Predictions of a model fitted to DFT.

We ran ML-DFT-HSE06 on Cr2Co4BiPbC2 [Cm] and found that its predicted band gap Eg is 0.00 eV.

We ran ML-G0W0 with spin-orbit coupling on C14H10N4O3 [P-1] and found that its predicted band gap Eg is 3.64 eV.